Surrogate-model predictions (not calculations):

We ran ML-r2SCAN with HSE06 band edges on N on O's site in CaSi4O9 [P-6c2] (in the growth that favours it most) (remark: further charges may be stable) and found that its defect formation energy E^f for a mid-gap Fermi level is 1.45 eV.